Surrogate-model predictions

According to ML-estimated r2SCAN+rVV10, P42/mnm Ti2N(111) on P4/mmm CoPt(101) has an ideal work of separation of 4.46 J/m2.
At the ML-estimated r2SCAN+rVV10 level, I4/mcm Nb5Ge3(101) on Pna21 ZnGeN2(010) (remark: this method failed a lab check: work of separation) shows an ideal work of separation of 2.95 J/m2.
At the ML-estimated r2SCAN+rVV10 level, antifluorite dirhodium phosphide (100) grown on anti-ThCr2Si2-type La2BiO2(103) shows an ideal work of separation of 2.39 J/m2.
According to ML-estimated r2SCAN+rVV10, hexagonal boron nitride (0001) grown on cubic iron monosilicide (110) has an ideal work of separation of 0.37 J/m2.
According to ML-estimated r2SCAN+rVV10, rhombohedral Ti8C5(0001) grown on trigonal tin disulfide (0001) (remark: this method failed a lab check: work of separation) has an ideal work of separation of 3.98 J/m2.
At the ML-estimated r2SCAN+rVV10 level, tetragonal CoPt(001) grown on triclinic HZO(101) [baddeleyite (-101)] (remark: this method failed a lab check: work of separation) shows an ideal work of separation of 1.5 J/m2.
According to ML-estimated r2SCAN+rVV10, rhombohedral nickel(II) sulfide (10-11) grown on zinc-blende beryllium telluride (110) (remark: this method failed a lab check: work of separation) has an ideal work of separation of 0.59 J/m2.
According to ML-estimated r2SCAN+rVV10, F-43m NiMnSb(100) on P21/c SrBiO3(10-1) (remark: this method failed a lab check: work of separation) has an ideal work of separation of 3.14 J/m2.
According to ML-estimated r2SCAN+rVV10, hexagonal titanium(0001) grown on cubic Ba3SnO(100) has an ideal work of separation of 2 J/m2.
According to ML-estimated r2SCAN+rVV10, AuCu3-type TmIn3(100) grown on trigonal magnesium bromide (0001) (remark: this method failed a lab check: work of separation) has an ideal work of separation of 0.35 J/m2.
At the ML-estimated r2SCAN+rVV10 level, Cmcm Nb2B3(010) on Fm-3m HfC(100) shows an ideal work of separation of 5.26 J/m2.
At the ML-estimated r2SCAN+rVV10 level, P-3m1 Ni2In3(0001) on Pnma CsPbBr3(010) (remark: this method failed a lab check: work of separation) shows an ideal work of separation of 0.59 J/m2.
According to ML-estimated r2SCAN+rVV10, the disilicon dinitride oxide (110)/bismuth(0001) interface (remark: this method failed its lab check) has an ideal work of separation of 0.51 J/m2.
According to ML-estimated r2SCAN+rVV10, cubic YPd3(111) grown on tin selenide (010) (Cmcm) (remark: this method failed a lab check: work of separation) has an ideal work of separation of 1.64 J/m2.
At the ML-estimated r2SCAN+rVV10 level, hexagonal rhenium(0001) grown on C15 YPt2(111) shows an ideal work of separation of 4.21 J/m2.
At the ML-estimated r2SCAN+rVV10 level, cubic ruthenium aluminide (110) grown on rutile ruthenium dioxide (101) shows an ideal work of separation of 3.12 J/m2.